Properties predicted by machine learning (not first-principles results).

## perovskite GdGaO3 (100)/tetragonal ScVO4 (100) interface
ML-r2SCAN+rVV10 with HSE06 band edges results
remark: 4f levels left out
valence band step from the substrate to the film: 0.23 eV